Approximate values: calculated results with some random noise added.

If approximate DFT-HSE06 is used for the (Ga_Ge + Sn_Ge) complex in diamond-cubic Ge, the resulting pairing energy (E_F = E_v + E_g/2, energy released on pairing) is about 0.50 eV.
Note on the (N_Ge + S_Ge) complex in α-Ge: pairing energy (neutral pair from neutral constituents, energy released on pairing) with approximate DFT-HSE06 is about 2.28 eV.
In the approximate DFT-HSE06 description of Sr on Hf's site next to a vacancy of O in HfZrO4 (Pc, an ordered alloy) (remark: the host may rearrange around Sr_Hf–v_O(+2); the host may rearrange around Sr_Hf(+2)), the pairing energy (Fermi level at the host's own trapped hole's level, energy released on pairing) is about 0.2 eV.
System: the Zr/BP (110) metal-semiconductor junction (remark: this method failed a lab check: a barrier's change between two contacts on one III–V crystal; this method failed a lab check: a barrier's change between two nitrides or other such compounds on Si or Ge); functional: approximate r2SCAN with HSE06 band edges; Schottky barrier to the conduction band: 1.36 eV.
For the site energy when replacing gallium in the second atomic layer of GaSb, with the main interface site taken as zero for aluminum occupying the gallium site at the boundary between the InAs layer and the underlying GaSb(001) (at a coverage of 1.33 × 10¹⁴ atoms cm⁻²), the approximate DFT-HSE06 value is 0.0 eV.
Checked the approximate DFT-r2SCAN free energy of solute segregation to grain boundaries for Pd dissolved in Cu at 550 K and got about -0.26 eV.
The entry for the GaSb0.9375As0.0625/In0.25Ga0.75As0.5625Sb0.4375 interface on InAs(110) records the approximate HSE06 with spin–orbit coupling VBO (first layer relative to the second layer) as about -0.06 eV.
For a vertical MgBr2/SnSe2 heterostructure of monolayers, approximate r2SCAN+rVV10 with HSE06 band edges gives the CBO (top layer relative to the bottom layer) as 3.15 eV.
For vacancy-mediated Ti diffusion on the Hf sublattice in polar orthorhombic HfO2 (q=-4), the E_m along [0 0 1] at the approximate DFT-r2SCAN level of theory is about 2.40 eV.
Next is the Cu2CdSiTe4 (001) [I-42m]/Te (10-10) [P3_121] heterojunction, where approximate r2SCAN+rVV10 with HSE06 band edges puts the CBO (film relative to the substrate) at 1.16 eV.
The short answer is that the approximate DFT-r2SCAN dopant energy at the interface relative to that in bulk GaAs for interstitial Cu at the AlAs/GaAs(001) interface (at a coverage of 0.78 × 10¹⁴ atoms cm⁻²) is -0.1 eV.
If approximate HSE06 with spin–orbit coupling is used for the Al0.125In0.875As/AlSb0.8125P0.1875 interface on Al0.9375Ga0.0625Sb(001), the resulting CBO (second layer relative to the first layer) is about 1.13 eV.
Evaluating the Schottky barrier to the valence band for monolayer HfSe2 contacted by Au (110) (remark: this method failed a lab check: a barrier's change between two contacts, against spectra) with approximate r2SCAN+rVV10 with HSE06 band edges gives 1.1 eV.
Question: For Zn_Ge or Zn_Si at the Ge/Si0.25Ge0.75(001) heterointerface (at a coverage of 1.59 × 10¹⁴ atoms cm⁻²) (remark: the alloy is an ordered stand-in), what is the relative energy when substituting for Ge in the first Si0.25Ge0.75 atomic layer (main interface site = 0) in approximate DFT-r2SCAN? Answer: 0.08 eV.
The approximate DFT-r2SCAN number for the diffusion activation energy Q of vacancy-mediated Sn diffusion on the Ag sublattice in fcc Ag is about 1.0 eV.
